Q: What does ML-r²SCAN give for NaSr3AsO6 (R-3c)?
A: The formation energy with spin-orbit coupling is -2.47 eV/atom.